Surrogate-model predictions

Compound  Space group  System  Functional  Remark  Result
θ-Al$_2$O$_3$  C2/m  $\mathrm{Lu_{i}}$ diffusion, triply positive  estimated r2SCAN  -  migration barrier 1.68 eV
GeO2  P3121  Nb migration by the interstitial mechanism, α-quartz, charge +2  ML-predicted r2SCAN  -  migration barrier 0.93 eV
α-quartz SiO2  P3221  Zn on Si's site next to interstitial H  ML-HSE06  -  binding energy of the complex (isolated defects minus complex) for neutral pair from neutral constituents 6.09 eV
h-BN  P63/mmc  F on N's site next to N on B's site  estimated HSE06  shallow levels aren't counted  E(2+/1+) - E$_{VBM}$ 1.24 eV
InP  -  defect pair of Cl in an interstitial position and H in an interstitial position  estimated HSE06  shallow levels aren't counted  E(2+/0) - E$_{VBM}$ 0.4 eV
monoclinic ZrO$_2$  P2$_1$/c  $\mathrm{Ta_{i}}$ diffusion, net charge 0  ML-estimated r2SCAN  -  migration barrier 2.52 eV
GaP  -  $\mathrm{N_{i}}$ diffusion, singly negative  estimated r2SCAN  -  migration barrier 1.46 eV
InGaZnO$_4$  P2/m  defect pair of a Ca dopant on a Zn site and Ga on the Zn site, ordered alloy structure  ML-predicted HSE06  -  binding energy of the complex (isolated defects minus complex) for Fermi level in the middle of the gap 0.06 eV